the Bi(0001)/ZrO₂(100) (polar orthorhombic hafnia structure) interface was studied in ML-r²SCAN+rVV10 with HSE06 band edges, where its φBn equals 1.59 eV.
Within ML-r²SCAN with hybrid band edges, the a-Al₀.₈Nb₀.₂O₁.₇/SiGe₃ heterojunction (remark: a learned potential made the glass; this method failed a lab check) is found to have an electron tunneling barrier of 1.68 eV.
Within ML-r²SCAN with hybrid band edges, amorphous Hf0.7Ta0.3O1.31N0.56 on Si (remark: a learned potential made the glass; this method failed a lab check) is found to have an electron tunneling barrier of 0.60 eV.
Within ML-r²SCAN, the (010) facet of GdPt (Pnma, no. 62) is found to have a surface energy per unit area of 1.20 J m⁻².
amorphous As30Si15Nb55 was studied in ML-r²SCAN+rVV10 (remark: a learned potential made the glass), where its formation energy per atom equals -0.48 eV per atom.
Vanadium substituting for Sn in TiSn₇O₁₆ (Immm, no. 71) was studied in an ML model of the study of a defect (r²SCAN, against HSE06's band edges) (remark: further charges may be stable), where its defect formation energy at mid-gap under the most favorable growth conditions equals 0.14 eV.
Within ML-HSE06, Sr4La2TiO9 (P321) is found to have a predicted E_gap of 4.89 eV.
YInO3/PbTiO3 on SrZr0.5Sn0.5O3(001) was studied in an ML model of a dielectric-dependent hybrid+SOC (remark: this method failed a lab check), where its valence band lineup (YInO₃ measured from PbTiO₃) equals -1.01 eV.